Surrogate-model predictions

| compound | symmetry | system | functional | pairing energy (positive = bound) for neutral pair from neutral constituents [eV] |
|---|---|---|---|---|
| CaF2 | Fm-3m | Al on Ca's site next to Nb on Ca's site | estimated HSE06 | 1.01 |